# Estimates from a network trained on simulations for possibly hypothetical materials

We ran ML-r²SCAN on SrLa2Co2Sn10Ge (Immm) and found that its largest phonon band gap is 6 cm⁻¹.